crystal, symmetry, case, method, lattice thermal conductivity along the c axis [W m⁻¹ K⁻¹]
magnesium gallium tin phosphide MgGa3SnP5, "C2221, No. 20", T/K = 300, ML-r²SCAN, 29.5